Machine-learning estimates, not calculations

surrogate HSE06 run on α-quartz silicon dioxide (P3221), nearest-neighbor S_{O}–Si_{O} pair finished: binding energy (positive if they attract) (S_O(+1) + Si_O(+3) → S_O–Si_O(+4)) = 0.54 eV
ML-HSE06 run on wurtzite aluminum nitride (P63mc), nearest-neighbor Y_{Al}–Al_{i} pair finished: binding energy (positive if they attract) (Y_Al(0) + Al_i(0) → Y_Al–Al_i(0)) = 0.74 eV
ML-estimated HSE06 run on rhombohedral LaAlO3 (R-3c), Se on O's site next to interstitial N finished: binding energy (positive if they attract) (Se_O(+2) + N_i(+2) → Se_O–N_i(+4)) = 0.29 eV
estimated HSE06 run on monoclinic ordered Hf0.5Zr0.5O2 (Pc), nearest-neighbor La_{Zr}–Sb_{Hf} pair, an ordered alloy (remark: shallow levels aren't counted) finished: transition level above valence band (+2/+1) = 0.42 eV
ML-r2SCAN run on GaAs (F-43m), Br migration by the vacancy mechanism, zinc-blende, on As's site, paired with a vacancy of As, charge +3 finished: migration barrier = 2.37 eV
surrogate HSE06 run on m-hafnia, nearest-neighbor Ti_{Hf}–Na_{i} pair (remark: shallow levels aren't counted) finished: transition level below conduction band (+1/0) = 2.32 eV
surrogate HSE06 run on diamond-cubic Ge (Fd-3m), N on Ge's site next to interstitial Cu finished: binding energy (positive if they attract) (Fermi level at the conduction band's bottom) = 1.11 eV
surrogate HSE06 run on c-silicon, nearest-neighbor Hf_{Si}–Mn_{i} pair finished: binding energy (positive if they attract) (Hf_Si(0) + Mn_i(0) → Hf_Si–Mn_i(0)) = 0.37 eV
ML-estimated HSE06 run on alpha-aluminum oxide (R-3c), nearest-neighbor Sn_{Al}–Cr_{i} pair (remark: shallow levels aren't counted) finished: transition level below conduction band (+3/+2) = 5.18 eV
ML-predicted HSE06 run on rutile titania, nearest-neighbor Ga_{Ti}–Cu_{i} pair finished: binding energy (positive if they attract) (Ga_Ti(-1) + Cu_i(0) → Ga_Ti–Cu_i(-1)) = 0.24 eV
surrogate HSE06 run on α-gallium(III) nitride, nearest-neighbor F_{N}–Y_{Ga} pair (remark: shallow levels aren't counted) finished: transition level above valence band (+2/0) = 2.54 eV
surrogate HSE06 run on β-Ga2O3 (C2/m), Li on Ga's site next to interstitial O finished: binding energy (positive if they attract) (Li_Ga(-2) + O_i(0) → Li_Ga–O_i(-2)) = 0.6 eV